compound & symmetry & case & method & remark & result \\
\hline
CeSb7Te12 & I41/acd, no. 142 & Te self-interstitial (Te_i), defect formation energy minimized over growth conditions & ML-r2SCAN+rVV10 with HSE06 band edges & further charges may be stable & formation energy (E_F = E_g/2) 1.55 eV \\
Pt7Cu on ZnS(001) & - & - & ML-r2SCAN & - & interfacial energy σ 1.11 J/m^2 \\
Ca2N–single-layer arsenene interface & - & - & ML-r2SCAN+rVV10 & - & work per unit area to rigidly separate the interface 1.72 J/m^2 \\
RhAs on Si(110), with segregated Cl & - & - & ML-r2SCAN with HSE06 band edges & this method failed a lab check & Schottky barrier height for electrons 0.49 eV \\